Within ML-r2SCAN with HSE06's shift, amorphous Ge13S87 (remark: a learned potential made the glass; this method failed a lab check) is found to have an estimated Eg (Tauc) of 2.45 eV.
Sn21Si16Te63 glass was studied in ML-r2SCAN with HSE06's shift (remark: a learned potential made the glass; this method failed a lab check), where its estimated Eg (Tauc) equals 0.64 eV.
Within ML-r2SCAN with HSE06's shift, Sb73Ge2Te25 glass (remark: a learned potential made the glass; this method failed a lab check) is found to have an estimated Eg (Tauc) of 0.27 eV.
Within ML-r2SCAN with HSE06's shift, 76.5WO3–17.3La2O3–6.2Al2O3 glass (mol%) (remark: a learned potential made the glass; this method failed a lab check) is found to have an estimated Eg (Tauc) of 4.39 eV.
amorphous Ge3Te68Se29 was studied in ML-r2SCAN with HSE06's shift (remark: a learned potential made the glass; this method failed a lab check), where its estimated Eg (Tauc) equals 0.61 eV.
Within ML-r2SCAN with HSE06's shift, Si0.64B0.28Sr0.08O0.712N0.712 glass (remark: a learned potential made the glass; this method failed a lab check) is found to have an estimated Eg (Tauc) of 5.01 eV.
Within ML-r2SCAN with HSE06's shift, P10As70Sb20 glass (remark: a learned potential made the glass; this method failed a lab check) is found to have an estimated Eg (Tauc) of 0.54 eV.
Within ML-r2SCAN with HSE06's shift, amorphous Zn oxynitride with 28% N (remark: a learned potential made the glass; this method failed a lab check) is found to have an estimated Eg (Tauc) of 1.90 eV.
Within ML-r2SCAN with HSE06's shift, Ga31Ge38Se31 glass (remark: a learned potential made the glass; this method failed a lab check) is found to have an estimated Eg (Tauc) of 0.85 eV.
glassy As32Ag14Sn54 was studied in ML-r2SCAN with HSE06's shift (remark: a learned potential made the glass; this method failed a lab check), where its estimated Eg (Tauc) equals 0.29 eV.
amorphous Te46Ca39Ga10Zr5 oxide was studied in ML-r2SCAN with HSE06's shift (remark: a learned potential made the glass; this method failed a lab check), where its estimated Eg (Tauc) equals 3.89 eV.
Within ML-r2SCAN with HSE06's shift, amorphous Si69Hf31 oxynitride with 23% N (remark: a learned potential made the glass; this method failed a lab check) is found to have an estimated Eg (Tauc) of 4.70 eV.
amorphous Nb91Mg9 oxynitride with 20% N was studied in ML-r2SCAN with HSE06's shift (remark: a learned potential made the glass; this method failed a lab check), where its estimated Eg (Tauc) equals 3.43 eV.
Within ML-r2SCAN with HSE06's shift, Zr0.58La0.42O1.09N0.467 glass (remark: a learned potential made the glass; this method failed a lab check) is found to have an estimated Eg (Tauc) of 3.35 eV.
Within ML-r2SCAN with HSE06's shift, 66B2O3–34Al2O3 glass (mol%) (remark: a learned potential made the glass; this method failed a lab check) is found to have an estimated Eg (Tauc) of 7.12 eV.
Within ML-r2SCAN with HSE06's shift, 71.8SrO–28.2Bi2O3 glass (mol%) (remark: a learned potential made the glass; this method failed a lab check) is found to have an estimated Eg (Tauc) of 3.14 eV.
Within ML-r2SCAN with HSE06's shift, amorphous Ti37As32P31 oxide (remark: a learned potential made the glass; this method failed a lab check) is found to have an estimated Eg (Tauc) of 4.23 eV.
75.9TiO2–14.9Bi2O3–9.2GeO2 glass (mol%) was studied in ML-r2SCAN with HSE06's shift (remark: a learned potential made the glass; this method failed a lab check), where its estimated Eg (Tauc) equals 3.78 eV.
Within ML-r2SCAN with HSE06's shift, amorphous Hf46Ge42Nb12 oxide (remark: a learned potential made the glass; this method failed a lab check) is found to have an estimated Eg (Tauc) of 4.67 eV.
60ZrO2–22.1SiO2–12.6HfO2–5.3La2O3 glass (mol%) was studied in ML-r2SCAN with HSE06's shift (remark: a learned potential made the glass; this method failed a lab check), where its estimated Eg (Tauc) equals 5.35 eV.
Ge30Si31S34Te5 glass was studied in ML-r2SCAN with HSE06's shift (remark: a learned potential made the glass; this method failed a lab check), where its estimated Eg (Tauc) equals 1.09 eV.
59.3SiO2–23.5Bi2O3–17.3HfO2 glass (mol%) was studied in ML-r2SCAN with HSE06's shift (remark: a learned potential made the glass; this method failed a lab check), where its estimated Eg (Tauc) equals 4.25 eV.
Within ML-r2SCAN with HSE06's shift, amorphous Ti61Si21Zr18 oxide (remark: a learned potential made the glass; this method failed a lab check) is found to have an estimated Eg (Tauc) of 4.22 eV.
amorphous Hf56Si22Zr22 oxide was studied in ML-r2SCAN with HSE06's shift (remark: a learned potential made the glass; this method failed a lab check), where its estimated Eg (Tauc) equals 5.47 eV.